According to ML-r2SCAN on a learned potential's paths, germanium vacancy hopping in monoclinic Ge6 Nb1 [C2] (path: the easiest) has a barrier height for migration of 0.26 eV.